Values estimated by a neural network for real and hypothetical materials:

When amorphous N₉Si₉₁ (2.313 g/cc) is calculated with ML-r2SCAN+rVV10 (remark: a learned potential made the glass), the per-atom formation energy is 0.12 eV per atom.
When the rhombohedral Na1 Nd1 O2(10-17) surface in R-3m (from the bulk band edges) is calculated with ML-r²SCAN (remark: 4f levels left out), the ionization potential (IP) is 4.43 eV.
When amorphous ZnO-MgO (molar ratio 92:8) is calculated with ML-r2SCAN+rVV10 (remark: a learned potential made the glass), the mass density ρ_m is 5.29 g/cc.
We ran ML-r2SCAN+rVV10 with HSE06 band edges on Ni(111) deposited on CaZrO₃(001) (orthorhombic perovskite structure) and found that its electron injection barrier is 1.94 eV.